ML estimates for real and hypothetical materials (not first-principles results)

According to ML-r2SCAN+U, monoclinic K1 N6 Np1 Sr2 (C2, No. 5) has a total magnetic moment per atom of 0.001 Bohr magnetons per atom.
At the ML-HSEsol level, triclinic Ga7 In1 Li8 S8 Te8 (P1, No. 1) shows a total magnetic moment per atom of 0.000 Bohr magnetons per atom.
At the ML-r2SCAN level, CdBeAsF (P4/nmm) shows a total magnetic moment per atom of 0.000 Bohr magnetons per atom.
According to ML-r2SCAN+rVV10, monoclinic Cd3 Cl10 Fe2 I1 Ir1 (P2₁/m, No. 11) has a total magnetic moment per atom of 0.000 Bohr magnetons per atom.
According to ML-r2SCAN, hexagonal Cu1 In1 Sc2 (P6₃/m, No. 176) has a total magnetic moment per atom of 0.004 Bohr magnetons per atom.
At the ML-r2SCAN+rVV10 level, rhombohedral Mo2 O8 Si1 (R3̄m, No. 166) shows a total magnetic moment per atom of 0.000 Bohr magnetons per atom.
At the ML-r2SCAN+rVV10 level, monoclinic Cs3 Nd1 O3 (C2/m, No. 12) (remark: 4f moments left out) shows a total magnetic moment per atom of 0.000 Bohr magnetons per atom.
According to ML-r2SCAN, tetragonal Ba1 Ca1 Rh4 Sc2 (P4/mmm, No. 123) has a total magnetic moment per atom of 0.000 Bohr magnetons per atom.
According to ML-r2SCAN, hexagonal Ga1 Pd3 Sr2 (P6₃/mmc, No. 194) has a total magnetic moment per atom of 0.000 Bohr magnetons per atom.
At the ML-r2SCAN level, monoclinic Au3 Ca9 Cu2 Nb1 Zn10 (Pm, No. 6) shows a total magnetic moment per atom of 0.001 Bohr magnetons per atom.
At the ML-r2SCAN+rVV10 level, Lu2RuIO6 (P-1) shows a total magnetic moment per atom of 0.000 Bohr magnetons per atom.
At the ML-r2SCAN+rVV10 level, rhombohedral S12 Sb1 Y7 (R3̄, No. 148) shows a total magnetic moment per atom of 0.000 Bohr magnetons per atom.
At the ML-r2SCAN level, tetragonal Ag1 Mg4 Ti5 (P4/mmm, No. 123) shows a total magnetic moment per atom of 0.001 Bohr magnetons per atom.
According to ML-r2SCAN, cubic Co1 Ge1 Sn1 Ti2 V6 (Pm3̄, No. 200) has a total magnetic moment per atom of 0.002 Bohr magnetons per atom.
According to ML-r2SCAN+U, orthorhombic Nb3 O10 Pu1 (Fddd, No. 70) has a total magnetic moment per atom of 0.014 Bohr magnetons per atom.
At the ML-r2SCAN+U level, tetragonal Ir1 Ni1 O4 (P4̄2₁m, No. 113) shows a total magnetic moment per atom of 0.001 Bohr magnetons per atom.
According to ML-r2SCAN, orthorhombic Cu2 I3 Pd1 (Imm2, No. 44) has a total magnetic moment per atom of 0.000 Bohr magnetons per atom.
According to ML-r2SCAN+rVV10, triclinic Be14 C20 Cu1 O10 (P1̄, No. 2) has a total magnetic moment per atom of 0.003 Bohr magnetons per atom.
According to ML-r2SCAN, rhombohedral Co2 S1 Ta4 (R3̄m, No. 166) has a total magnetic moment per atom of 0.001 Bohr magnetons per atom.
At the ML-r2SCAN+rVV10 level, LiCdInSe3 (Cm) shows a total magnetic moment per atom of 0.000 Bohr magnetons per atom.
According to ML-r2SCAN, rhombohedral As1 Co3 Fe3 (R3̄m, No. 166) has a total magnetic moment per atom of 1.986 Bohr magnetons per atom.
According to ML-r2SCAN, BaSrNiIn6O12 (P-6) has a total magnetic moment per atom of 0.001 Bohr magnetons per atom.
At the ML-r2SCAN+rVV10 level, monoclinic Li2 Na2 Te4 U1 (C2/m, No. 12) shows a total magnetic moment per atom of 0.000 Bohr magnetons per atom.
At the ML-PBEsol level, rhombohedral Li1 N3 Si2 (R3̄m, No. 166) shows a total magnetic moment per atom of 0.000 Bohr magnetons per atom.
According to ML-r2SCAN+U, Sr3MnO5 (P4/mmm) has a total magnetic moment per atom of 0.000 Bohr magnetons per atom.
According to ML-r2SCAN, orthorhombic Fe2 Mg2 Pt1 (Immm, No. 71) has a total magnetic moment per atom of 0.485 Bohr magnetons per atom.
At the ML-PBEsol level, rhombohedral Al3 W1 (R3̄m, No. 166) shows a total magnetic moment per atom of 0.000 Bohr magnetons per atom.
According to ML-r2SCAN, orthorhombic Cu1 Pt2 Zn1 (Pmma, No. 51) has a total magnetic moment per atom of 0.000 Bohr magnetons per atom.
According to ML-r2SCAN+rVV10, orthorhombic N6 Ti3 W1 (Cmc2₁, No. 36) has a total magnetic moment per atom of 0.000 Bohr magnetons per atom.
According to ML-r2SCAN, tetragonal Nb1 Te1 (I4₁md, No. 109) has a total magnetic moment per atom of 0.000 Bohr magnetons per atom.
According to ML-r2SCAN, monoclinic Fe1 Rh6 Si1 (C2, No. 5) has a total magnetic moment per atom of 0.001 Bohr magnetons per atom.
At the ML-r2SCAN level, triclinic O5 Ru1 Sr2 (P1̄, No. 2) shows a total magnetic moment per atom of 0.000 Bohr magnetons per atom.